To the reader: each result here is what a machine-learned model estimates the named functional would give, not a calculation or measurement. Some random noise has been added.

Within ML-estimated r2SCAN+rVV10, the relaxed work of adhesion for an overlayer of Re(0001) on MgO(110) (rock salt structure) with zirconium at an areal density of 4.6 nm^-2 at the buried interface (remark: this method failed a lab check: a work of adhesion's change between two substrates) comes to about 2.5 J/m2.
ML-estimated r2SCAN+rVV10 predicts the relaxed adhesion energy (work per area to split the interface, minimized over which surface keeps the impurity) for the RuAl(110)/NbB(111) (CrB structure) interface after the addition of oxygen at a dose of 6.5e14 cm^-2 (remark: this method has passed no lab check, and failed one on pairs that react) to be 2.64 J/m2.
Note on an overlayer of Au(001) on HfGeO4(001) (scheelite structure) with an amount of silicon equivalent to 1.23 ML at the buried interface (remark: this method failed a lab check: a work of adhesion's change between two substrates): relaxed separation work with ML-estimated r2SCAN+rVV10 is 1.1 J/m2.
The value we adopt for the ML-estimated r2SCAN+rVV10 relaxed work of adhesion of the Ru(0001)/C-terminated W2C(110) (ζ-Fe2N structure) stack with 7.5 atoms of carbon per square nanometre between the layers (remark: this method has passed no lab check, and failed one on pairs that react) is 3.7 J/m2.
For Co(0001) bonded to N-terminated MoN(11-20) (δ-MoN structure) with oxygen at a coverage of 0.33 ML in between (remark: this method has passed no lab check, and failed one on pairs that react), the ML-estimated r2SCAN+rVV10 film-substrate work of separation (including relaxation, with the impurity remaining on the surface where it is more stable) is about 0.8 J/m2.
Turning to Au(111) on SrF2(111) (fluorite structure) with 6.0 atoms of hydrogen per square nanometre trapped beneath the film (remark: this method failed a lab check: a work of adhesion's change between two substrates), the ML-estimated r2SCAN+rVV10 work of separation amounts to about 0.3 J/m2.
Estimated relaxed separation work (lower of the values for leaving the impurity on the film or on the substrate) for an overlayer of Pt(111) on YOF(0001) (rhombohedral oxyfluoride structure) with 3.5 atoms of hydrogen per square nanometre at the buried interface (remark: not checked against measurements) (ML-estimated r²SCAN): about 0.2 J/m2.
In ML-estimated r2SCAN+rVV10, the relaxed work of separation associated with the Sn(100)/SiO2(111) (α-cristobalite structure) interface with 0.33 ML of chlorine (remark: this method failed a lab check: a work of adhesion's change between two substrates) is 0.5 J/m2.
The predicted relaxed work of adhesion for an interface holding a sheet density of 5.3e14 magnesium atoms per cm² between Sb(0001) and NiSi(111) (MnP structure) (remark: this method has passed no lab check, and failed one on pairs that react), using ML-estimated r2SCAN+rVV10, is 1.3 J/m2.
For reference, the ML-estimated r²SCAN work of separation (relaxed separated slabs minus the joined interface, per unit area, with the impurity on its preferred side) for an overlayer of Pt(001) on Pd-terminated PdCoO2(0001) (delafossite structure) with an amount of boron equivalent to 1 ML at the buried interface (remark: not checked against measurements) is 3.4 J/m2.
